Rough figures, taken from calculations and perturbed at random

Within approximate HSE06, a vacancy–Sc defect pair (V(Si)–Sc(Si)) in 4H-SiC (remark: Sc_Si–v_Si(-2) can rearrange into a lower defect; Sc_Si–v_Si(-3) can rearrange into a lower defect; Sc_Si–v_Si can rearrange into a lower defect) is found to have a (-3/-2) thermodynamic transition level above the valence band edge of 2.34 eV.
A Ta–S defect pair (Ta(Hf)–S(O)) in baddeleyite-type HfO2 was studied in approximate HSE06 (remark: a level of S_O–Ta_Hf may be missing), where its (0/+1) thermodynamic transition level above the valence band edge equals 4.76 eV.